Estimates, from a fitted model

Specification: ML-estimated band gap of AgTiF$_{5.4}$Br$_{0.6}$, 4.00 electronvolts

Specification: ML-estimated band gap of Lu4B2O9, 5.99 electronvolts

Specification: ML-estimated band gap of Nd$_{0.5}$Pr$_{1.5}$O$_{3}$, 4.45 electronvolts

Specification: ML-estimated band gap of TaSbO$_{5}$ (C2/c, no. 15), 3.83 electronvolts